Values estimated by a neural network for real and hypothetical materials (not calculations).

* film of a-Ge0.8Be0.2O1.8 on gallium nitride: ML-r2SCAN with hybrid band edges (remark: a learned potential made the glass; this method failed a lab check) electron barrier height 1.20 eV